Learned estimates of DFT results for known or invented materials.

Compound	Space group	Case	Method	Ionization potential [eV]
ZrSnCl6	P1	(112) surface	ML-DFT (r2SCAN)	7.43